Output of a DFT surrogate for real and hypothetical materials (not simulated directly):

When H in an interstitial position in GaInO3 in No. 148 is calculated with ML-r2SCAN with HSE06 band edges (remark: further charges may be stable), the ε(+1/0) − Ev is 3.40 eV.